Estimates for ideal, clean interfaces

hexagonal WN(10-10) deposited on cubic Pt(110) was studied in ML-r2SCAN+rVV10, where its ideal work of separation (W_sep) equals 2.51 J/m².
Within ML-r2SCAN+rVV10, orthorhombic FeAl6(001) deposited on rhombohedral YOF(0001) (remark: this method failed a lab check: work of separation) is found to have an ideal work of separation (W_sep) of 0.66 J/m².
Within ML-r2SCAN+rVV10, TiSi2(010) (Fddd) deposited on hexagonal CdS(0001)A (remark: this method failed a lab check: work of separation) is found to have an ideal work of separation (W_sep) of 1.3 J/m².
trigonal Ta2C(01-11) deposited on SiC(110) (F-43m) was studied in ML-r2SCAN+rVV10 (remark: this method failed a lab check: work of separation), where its ideal work of separation (W_sep) equals 3.37 J/m².
Within ML-r2SCAN+rVV10, R-3m TlBiTe2(10-14) on F-43m YNiSb(100) is found to have an ideal work of separation (W_sep) of 1.59 J/m².
Within ML-r2SCAN+rVV10, cubic Ir(111) deposited on tetragonal SnO2(110) (remark: this method failed a lab check: work of separation) is found to have an ideal work of separation (W_sep) of 1.74 J/m².
tetragonal HgCdTe2(100) [zincblende (110)] deposited on tetragonal BAsO4(100) was studied in ML-r2SCAN+rVV10, where its ideal work of separation (W_sep) equals 0.44 J/m².
Pnnm NiSb2(010) on I-42m Cu2HgGeS4(001) was studied in ML-r2SCAN+rVV10 (remark: this method failed a lab check: work of separation), where its ideal work of separation (W_sep) equals 0.62 J/m².